At the ML-r²SCAN level, the (11-26) surface of NiSc2O4 [R-3m] shows a specific surface energy of 1.09 J/m².